Rough figures, taken from calculations and perturbed at random.

Modelling Mg on Si's site next to interstitial H in β-Si3N4 (P63/m) with approximate PBE0, one finds that the (-1/0) acceptor level above the valence band is 1.5 eV.
The value we adopt for the approximate hybrid DFT (HSE06) metastable (0/+1) donor level above the valence band of H in an interstitial position in diamond-cubic germanium is 0.32 eV.
Approximate hybrid DFT (HSE06) | a defect pair of Zr-site Y and a vacancy on the O sublattice in HZO (Pc, monoclinic, ordered arrangement of the alloy atoms) | (-1/0) acceptor level above the valence band | 4.54 eV
For a system consisting of the Al$_{0.5}$Ga$_{0.5}$As/GaAs(001) heterostructure with an interfacial As atom replaced by S (1.56×10¹⁴ atoms/cm²), the approximate DFT (r2SCAN) site-energy difference ΔE (Al$_{0.5}$Ga$_{0.5}$As interior − GaAs interior) is about -0.18 eV.
Approximate HSE06+SOC VBO (first layer − the second layer) for the Al$_{0.375}$Ga$_{0.625}$As$_{0.25}$Sb$_{0.75}$–In$_{0.25}$Al$_{0.75}$As$_{0.25}$Sb$_{0.75}$ heterointerface, (001) orientation, at the in-plane lattice constant of InAs: 0.31 eV.
